BaAl4Se7 in Pc, point defect V(Ba), in the growth regime where the defect forms most readily by ML-r²SCAN+rVV10 with HSE06 band edges (remark: further charges may be stable) -> formation energy (EF = Eg/2) 0.11 eV
PbUO4 in Pbcm, point defect Al(O), in the growth regime where the defect forms most readily by ML-r²SCAN with HSE06 band edges (remark: further charges may be stable) -> formation energy (EF = Eg/2) 4.01 eV
HgBe7Te8 in P-42m, point defect Ag(i) by an ML model of the study of a defect (r²SCAN, against HSE06's band edges) (remark: further charges may be stable) -> ΔEf of the defect at midgap under optimal growth conditions for its formation 2.05 eV
Rb2CaZnF6 in Fm-3m, point defect V(Ca), in the growth regime where the defect forms most readily by ML-r²SCAN with HSE06 band edges (remark: further charges may be stable) -> formation energy (EF = Eg/2) -1.36 eV